Predictions of a model fitted to DFT for known or invented materials:

ML-r²SCAN run on BaScZn4 (P6/mmm) finished: minimum plasma frequency = 1.83 eV
ML-r²SCAN run on Ba4InNi4Pt (C2/m) finished: minimum plasma frequency = 1.48 eV